Surrogate-model predictions

## m-HfO2, F interstitial neighboring the C interstitial (F_i–C_i)
ML-estimated HSE06 hybrid DFT results
binding energy Eb (energy cost of separating the pair) for C_i^{••} + F_i′ → (C_i-F_i)^{•}: 1.48 eV

## monoclinic ZrO2, Y incorporated on the Zr sublattice neighboring P incorporated on the Zr sublattice (YZr–PZr)
surrogate HSE06 hybrid DFT results
binding energy Eb (energy cost of separating the pair) for neutral defects: 4.43 eV

## theta-Al2O3, Li interstitial neighboring the C interstitial (Li_i–C_i)
ML-estimated HSE06 hybrid DFT results
binding energy Eb (energy cost of separating the pair) for C_i^{•••} + Li_i^{•} → (C_i-Li_i)^{••••}: -1.23 eV

## diamond cubic Si [Fd-3m, #227], substitutional Zr neighboring substitutional Al (ZrSi–AlSi)
estimated HSE06 hybrid DFT results
binding energy Eb (energy cost of separating the pair) for neutral defects: 0.4 eV

## 4H-SiC [P63mc, #186], Zn incorporated on the Si sublattice neighboring antisite Si on the C sublattice (ZnSi–SiC)
ML-HSE06 hybrid DFT results
binding energy Eb (energy cost of separating the pair) for Fermi level at the conduction band minimum: -0.04 eV

## wurtzite GaN [P63mc], N on Ga's site next to O on N's site
ML-HSE06 hybrid DFT results
binding energy Eb (energy cost of separating the pair) for Fermi level at the valence band maximum: -0.5 eV